# A fitted model's guesses for known or invented materials (not simulated directly)

Au [Fm-3m], dilute Cr solute | ML-r²SCAN | heat of solution from its element: -0.3 eV
monolayer MoSe2 on RuO2(110) | ML-r²SCAN+rVV10 | unrelaxed work of separation: 0.4 J/m²
Re<sub>8</sub>Pd<sub>3</sub>Pt<sub>32</sub>Rh [Cm] | ML-r²SCAN | formation energy: -0.1 eV/atom
CuMgSi<sub>2</sub>O<sub>6</sub> [C2/c], Si_Cu + Cu_Si antisite pair, charge: 0 | ML-r²SCAN+U | energy to exchange two nearby atoms: 3.2 eV
Nb<sub>4</sub>Te<sub>4</sub>PtRhS<sub>4</sub> [Cmmm] | ML-r²SCAN | formation energy: -0.8 eV/atom
SrNiRhGe<sub>2</sub> [P4/nmm] | ML-r²SCAN | formation energy: -0.6 eV/atom
amorphous Fe<sub>0.77</sub>Cr<sub>0.14</sub>B<sub>0.09</sub> | ML-r²SCAN (remark: a learned potential made the glass) | formation energy: 0.2 eV/atom
interface between Pt (111) and N-terminated TaN (10−12) (tungsten carbide type) | ML-r²SCAN+rVV10 (remark: this method failed a lab check) | work of separation: 2.3 J/m²
P<sub>2</sub>Te<sub>2</sub>O [Cc] | ML-r²SCAN+rVV10 (remark: without LO-TO splitting) | highest zone-center phonon frequency: 903 cm-1
GdBaP [P-6m2] | ML-r²SCAN | formation energy: -1.1 eV/atom
BiGaV [I4mm] | ML-r²SCAN | shear modulus: 37 GPa
BaBi2O4 [Pnma] | ML-GW (G0W0@r²SCAN) | estimated band gap: 3.7 eV
RaWO<sub>4</sub> [P4/nbm] | ML-r²SCAN (remark: without LO-TO splitting) | highest zone-center phonon frequency: 906 cm-1
amorphous Si83Sr11La6 oxide | ML-r²SCAN (remark: a learned potential made the glass) | formation energy: -3.0 eV/atom
Cs3Y(PO4)2 [P21], Zr on Y's site | ML-HSE (remark: further charges may be stable) | transition level above valence band (0/-1): 6.2 eV
Ra<sub>7</sub>Ca<sub>14</sub>Zn<sub>2</sub>CuO<sub>24</sub> [P-3] | ML-r²SCAN+rVV10 | formation energy: -2.8 eV/atom